Surrogate-model predictions

P4/mmm CuAu(101)/Fm-3m Pt(100) stack | ML-estimated r2SCAN+rVV10 | ideal work of separation (W_sep): 3.5 J m-2
Pm-3m YAg(111) on P63/mmc MoTe2(0001) | ML-estimated r2SCAN+rVV10 (remark: this method failed a lab check: work of separation) | ideal work of separation (W_sep): 1.11 J m-2
P6/mmm MgB2(10-10)/Pm-3m TbZn(100) stack | ML-estimated r2SCAN+rVV10 | ideal work of separation (W_sep): 3.61 J m-2
I41/amd Sn(110)/Fm-3m TiN(100) stack | ML-estimated r2SCAN+rVV10 | ideal work of separation (W_sep): 1.02 J m-2
P6/mmm TaB2(0001)/Pm-3m TiRu(110) stack | ML-estimated r2SCAN+rVV10 | ideal work of separation (W_sep): 5.44 J m-2
Im-3m K(111) on R-3m YOF(01-12) | ML-estimated r2SCAN+rVV10 (remark: this method failed a lab check: work of separation) | ideal work of separation (W_sep): 0.52 J m-2
Pnma FeB(001) on P63/mmc Tc(10-10) | ML-estimated r2SCAN+rVV10 | ideal work of separation (W_sep): 4.32 J m-2
P63/mmc GaS(0001)/P42/mnm ZnF2(100) stack | ML-estimated r2SCAN+rVV10 | ideal work of separation (W_sep): 0.31 J m-2
Pm-3m ZrRu(110)/C2/m Ta2Te3(20-1) stack | ML-estimated r2SCAN+rVV10 | ideal work of separation (W_sep): 1.51 J m-2
Pm-3m SmRh(111)/Fm-3m KCl(110) stack | ML-estimated r2SCAN+rVV10 (remark: this method failed a lab check: work of separation) | ideal work of separation (W_sep): 0.67 J m-2
P6/mmm YSi2(10-10)/R-3m Pt2Te3(0001) stack | ML-estimated r2SCAN+rVV10 | ideal work of separation (W_sep): 0.49 J m-2
P4/nmm ZrSiSe(001) on P4/mmm TlAlF4(001) | ML-estimated r2SCAN+rVV10 (remark: this method failed a lab check: work of separation) | ideal work of separation (W_sep): 0.25 J m-2